# Approximate values from a learned model for real and hypothetical materials (not calculations)

Calculations on ML WSSe (S side down) supported on Y(0001) with ML-r2SCAN+rVV10 yield a work of separation without relaxation of 2.24 J m⁻².
With ML-r2SCAN+rVV10, we obtain for ML BiOBr supported on Bi(01-12) a work of separation without relaxation of 0.25 J m⁻².
With ML-r2SCAN+rVV10, we obtain for ML ZrSe2 supported on Bi(01-12) a work of separation without relaxation of 0.37 J m⁻².
Calculations on ML Bi2Te3 supported on ZrSiS with ML-r2SCAN+rVV10 yield a work of separation without relaxation of 0.31 J m⁻².
Calculations on ML WSe2 supported on ZrN(100) with ML-r2SCAN+rVV10 yield a work of separation without relaxation of 0.96 J m⁻².
With ML-r2SCAN+rVV10, we obtain for ML PtTe2 supported on TiS2 a work of separation without relaxation of 0.31 J m⁻².
With ML-r2SCAN+rVV10, we obtain for ML WSSe (S side down) supported on Ta(111) a work of separation without relaxation of 2.24 J m⁻².
Calculations on ML ZrNCl supported on Re(0001) with ML-r2SCAN+rVV10 yield a work of separation without relaxation of 0.45 J m⁻².
With ML-r2SCAN+rVV10, we obtain for ML MoTe2 supported on Ti3C2Cl2 a work of separation without relaxation of 0.26 J m⁻².
With ML-r2SCAN+rVV10, we obtain for monolayer Bi2Se3 on Tl(0001) a work of separation without relaxation of 0.52 J m⁻².
With ML-r2SCAN+rVV10, we obtain for ML WSe2 supported on 1T-TaS2 a work of separation without relaxation of 0.33 J m⁻².
With ML-r2SCAN+rVV10, we obtain for ML ZrS2 supported on As(0001) a work of separation without relaxation of 0.31 J m⁻².
With ML-r2SCAN+rVV10, we obtain for ML arsenene supported on PtTe a work of separation without relaxation of 0.32 J m⁻².
Calculations on ML MoS2 supported on In(001) with ML-r2SCAN+rVV10 yield a work of separation without relaxation of 0.43 J m⁻².
Calculations on monolayer PbI2 on RuAl(110) with ML-r2SCAN+rVV10 yield a work of separation without relaxation of 1.23 J m⁻².
Calculations on monolayer HfS2 on PdBi2 with ML-r2SCAN+rVV10 yield a work of separation without relaxation of 0.41 J m⁻².